ML estimates for materials that may not exist.

* Hf3 O16 Si2 Zr3 (P3m1, no. 156): ML-r2SCAN atomisation energy per atom 7.32 eV per atom
* H1 K1 O3 Se1 (P21/c, no. 14): ML-r2SCAN+rVV10 atomisation energy per atom 3.70 eV per atom
* Ba3CaTl4Pt4 (Pmmn): ML-r2SCAN+rVV10 atomisation energy per atom 4.23 eV per atom
* Bi1 Nb1 O22 Sr4 V6 (P1, no. 1): ML-r2SCAN atomisation energy per atom 5.93 eV per atom
* Be8 Ir1 Pt1 Si2 Zn2 (Pmm2, no. 25): ML-r2SCAN atomisation energy per atom 4.18 eV per atom
* H14 N4 O5 Ti13 (P-1, no. 2): ML-r2SCAN+rVV10 atomisation energy per atom 5.06 eV per atom
* Ag4 F1 Se1 (P21/m, no. 11): ML-r2SCAN atomisation energy per atom 2.88 eV per atom
* TiSnCSeO7 (P-1): ML-r2SCAN+rVV10 atomisation energy per atom 5.36 eV per atom